ML-DFT (r2SCAN) gives amorphous boron-nitrogen-hydrogen (25 at.% B, 35 at.% N and 40 at.% H, mass density 2.009 g cm⁻³) (remark: a learned potential made the glass) a low-frequency dielectric constant of 5.29.
ML-HSE06 + spin-orbit coupling gives AlAs0.5625P0.4375/In0.4375Ga0.5625P on In0.1875Ga0.8125As(110) (remark: this method failed a lab check) a ΔEc (In0.4375Ga0.5625P relative to AlAs0.5625P0.4375) of 0.02 eV.
ML-RPBE predicts that a (010) slab of LuAl2 in Cmmm has a RPBE adsorption energy of H of -0.23 eV.
ML-PBE0 gives CsTa2Tl4HO8 in Imm2 a total (electronic + ionic) dielectric constant of 21.8.
ML-DFT (r2SCAN) predicts that the (11-20) surface of CdAl4Sb4S in R3m has a VBM depth below vacuum of 5.20 eV.
ML-evGW0 predicts that ordered Sr0.25Ca0.75Al1.5In0.5As2 in P1 has an estimated band gap Eg of 1.44 eV.
ML-r²SCAN+rVV10 predicts that ZnScInTe3 in P21/m has a CBM effective mass of 0.56 m₀.
ML-r²SCAN+rVV10 predicts that Hf3Ge2P in Immm has an estimated band gap Eg of 0.00 eV.
ML-DFT (r2SCAN) predicts that Na2Ba4Ru2O11 in Amm2 has a CBM effective mass of 9.8 m₀.
ML-DFT (r2SCAN) gives Pd6As in P4/mmm an E_f of -0.21 eV atom⁻¹.
ML-r²SCAN+rVV10 with HSE06 band edges predicts that a film of Pt2Si(100) on ZnAl2Se4(001) (remark: this method failed a lab check) has a ΦBn of 1.76 eV.
ML-RPBE predicts that a (0001) slab of Hf2InRe3GeP in P63/mmc has a RPBE adsorption energy of H of -0.65 eV.
ML-HSE06, on the structure from r²SCANh predicts that Th2Pa2O9 in P-3m1 has a high-frequency dielectric constant (HSE06) of 4.65.
ML-r²SCAN+rVV10 predicts that YHI2 in P63/mmc has a CBM effective mass of 0.97 m₀.
ML-DFT (r2SCAN) gives a (0001) slab of Ba2Li4CuGe2 in P63/mmc an E_vac − EF of 1.90 eV.
ML-DFT (r2SCAN) predicts that a (100) slab of lutetium monogermanide in Pnma has a ΔE_O* (r2SCAN) of -2.41 eV.
ML-DFT (r2SCAN) predicts that a (01-12) slab of Ba2YPaO6 in R-3 has a surface formation energy of 1.02 J/m².
ML-hybrid DFT (HSE06) gives Li on Sr's site in Sr3Se2S in P-3m1 (remark: further charges may be stable) a charge-state transition level (0/+) referenced to the VBM of 0.16 eV.
ML-DFT (r2SCAN) gives the (111) surface of Rh3Si in I4/mmm a surface formation energy of 2.10 J/m².
ML-DFT (r2SCAN) gives Sr(AsF6)F in P-1 a CBM effective mass of 0.97 m₀.
ML-DFT (r2SCAN) gives a (40-1) slab of Hf2WPd9 in Cm a ΔE_Cl* (r2SCAN) of -2.11 eV.
ML-r²SCAN+rVV10 gives TaZn14Cd2CuSe18 in I-42d (temperature: 300) a mean κ_lat at room temperature with no phonon–isotope scattering (r2SCAN phonon BTE) of 4.4 W/(m K).
ML-r²SCAN+rVV10 gives bilayer Mg2Tl2S5 (remark: this method failed a lab check) an interlayer separation energy of 0.324 J/m².
ML-r²SCAN+rVV10 predicts that the NiAl(110)–single-layer MoSi2N4 interface has an ideal work of separation (unrelaxed) of 0.33 J/m².